Calculated results with some random noise added

Compound, Space group, Case, Functional, Remark, Result
zincite (zinc(II) oxide), -, Na_Zn-Cl_O associate, approximate HSE, a level of Na_Zn may be missing, pairing energy for neutral defects (positive = bound) 3.88 eV
c-boron nitride, -, V_B-S_N associate, approximate HSE, -, pairing energy for (S_N–V_B)⁻¹ from S_N⁺¹ + V_B⁻² (positive = bound) 3.97 eV
carbon, "Fd3̄m, #227", Si_C-N_C associate, approximate HSE, -, pairing energy for E_F at the VBM (positive = bound) 1.53 eV
HfO2, Pca21, La on Hf's site next to Mg on Hf's site, approximate HSE, the host may rearrange around La_Hf–Mg_Hf(+2); the host may rearrange around La_Hf(+1); the host may rearrange around Mg_Hf(+1), pairing energy for (La_Hf–Mg_Hf)⁺² from La_Hf⁺¹ + Mg_Hf⁺¹ (positive = bound) 0.76 eV
sphalerite zinc(II) selenide, -, V_Zn-In_Zn associate, approximate HSE, the host may rearrange around In_Zn–v_Zn(+1); the host may rearrange around v_Zn(+1), pairing energy for E_F at the VBM (positive = bound) 0.23 eV
beta-gallia, -, Hᵢ-Fe_Ga associate, approximate HSE, -, pairing energy for E_F at midgap (positive = bound) -0.14 eV
hexagonal gallium(III) nitride, -, Mg_Ga-Mg_Ga associate, approximate HSE, -, pairing energy for (Mg_Ga–Mg_Ga)⁻² from Mg_Ga⁻¹ + Mg_Ga⁻¹ (positive = bound) -0.63 eV
α-aluminium oxide, "R3̄c, #167", F_O-F_O associate, approximate HSE, -, pairing energy for (F_O–F_O)⁰ from F_O⁻¹ + F_O⁺¹ (positive = bound) 1.01 eV
m-zirconium oxide, -, Ti_Zr-Hf_Zr associate, approximate HSE, -, pairing energy for E_F at the CBM (positive = bound) 0.1 eV
3C-carborundum, "F4̄3m, #216", Hᵢ-Al_Si associate, approximate HSE, -, pairing energy for (Al_Si–Hᵢ)⁰ from Al_Si⁻¹ + Hᵢ⁺¹ (positive = bound) 1.61 eV
beta-trisilicon tetranitride, -, Ti_Si-Mg_Si associate, approximate HSE, the host may rearrange around Mg_Si–Ti_Si(+1), pairing energy for (Mg_Si–Ti_Si)⁺¹ from Mg_Si⁰ + Ti_Si⁰ + h⁺ (positive = bound) 0.92 eV
zircon-type hafnium orthosilicate, -, Y_Hf-F_O associate, approximate HSE, -, pairing energy for (F_O–Y_Hf)⁰ from F_O⁺¹ + Y_Hf⁻¹ (positive = bound) 1.06 eV
ordered Hf₀.₅Zr₀.₅O₂, "Pc, #7", "Oᵢ-W_Hf associate, chemically ordered alloy", approximate HSE, W_Hf–O_i(-6) may not be converged; some electrons of W_Hf–O_i(-6) may be the host's own; some electrons of W_Hf(-4) may be the host's own, pairing energy for (W_Hf–Oᵢ)⁻⁶ from W_Hf⁻⁴ + Oᵢ⁻² (positive = bound) -0.05 eV
diamond cubic elemental silicon, -, Ga_Si-C_Si associate, approximate HSE, -, pairing energy for (C_Si–Ga_Si)⁻¹ from C_Si⁰ + Ga_Si⁻¹ (positive = bound) 0.69 eV
disilicon dinitride oxide, "Cmc2₁, #36", C_N-C_N associate, approximate HSE, -, pairing energy for (C_N–C_N)⁺² from C_N⁺¹ + C_N⁺¹ (positive = bound) 1.57 eV
wurtzite aluminium nitride, -, V_N-Hf_Al associate, approximate HSE, -, pairing energy for (Hf_Al–V_N)⁻² from Hf_Al⁰ + V_N⁻² (positive = bound) 3.52 eV
diamond-cubic germanium, "Fd3̄m, #227", Hᵢ-Al_Ge associate, approximate HSE, -, pairing energy for (Al_Ge–Hᵢ)⁰ from Al_Ge⁻¹ + Hᵢ⁺¹ (positive = bound) 0.67 eV
cubic gallium(III) arsenide, -, Si_Ga-S_As associate, approximate HSE, -, pairing energy for (S_As–Si_Ga)⁰ from S_As⁺¹ + Si_Ga⁺¹ + 2 e⁻ (positive = bound) -0.22 eV
zircon-type ZrSiO₄, -, La_Zr-F_O associate, approximate HSE, -, pairing energy for (F_O–La_Zr)⁺¹ from F_O⁺¹ + La_Zr⁰ (positive = bound) 0.28 eV
tetragonal germanium oxide, -, Hᵢ-As_Ge associate, approximate HSE, -, pairing energy for neutral defects (positive = bound) 1 eV
bixbyite In2O3, Ia-3, F on O's site next to a vacancy of O, approximate HSE, -, pairing energy for neutral defects (positive = bound) 0.09 eV
zinc-blende indium(III) phosphide, "F4̄3m, #216", N_P-N_P associate, approximate HSE, -, pairing energy for E_F at midgap (positive = bound) -0.16 eV
InGaZnO4, P2/m, "Sn on In's site next to a vacancy of O, an ordered alloy", approximate HSE, -, pairing energy for (Sn_In–V_O)⁺³ from Sn_In⁺¹ + V_O⁺² (positive = bound) -0.96 eV
cubic Y2O3, Ia-3, Al on Y's site next to F on O's site, approximate HSE, -, pairing energy for (Al_Y–F_O)⁻¹ from Al_Y⁰ + F_O⁻¹ (positive = bound) 0.74 eV
rutile stannic oxide, -, Ga_Sn-Al_Sn associate, approximate HSE, -, pairing energy for (Al_Sn–Ga_Sn)⁻¹ from Al_Sn⁰ + Ga_Sn⁻¹ (positive = bound) 0.17 eV
zinc-blende ZnS, "F4̄3m, #216", Cl_S-Ag_Zn associate, approximate HSE, -, pairing energy for neutral defects (positive = bound) 3.57 eV
α-quartz silicon dioxide, -, Hf_Si-Ge_Si associate, approximate HSE, -, pairing energy for E_F at the CBM (positive = bound) 0.2 eV
2H-molybdenum(IV) sulfide, "P6₃/mmc, #194", V_S-W_Mo associate, approximate HSE, -, pairing energy for neutral defects (positive = bound) -0.59 eV
cubic scandium(III) oxide, "Ia3̄, #206", V_Sc-Si_Sc associate, approximate HSE, -, pairing energy for neutral defects (positive = bound) 4.59 eV
zinc-blende GaP, F-43m, O on P's site next to a vacancy of Ga, approximate HSE, v_Ga can rearrange into a lower defect, pairing energy for (O_P–V_Ga)⁻² from O_P⁺¹ + V_Ga⁻³ (positive = bound) 2.34 eV
α-stannous oxide, "P4/nmm, #129", Hᵢ-Y_Sn associate, approximate HSE, -, pairing energy for neutral defects (positive = bound) 1.34 eV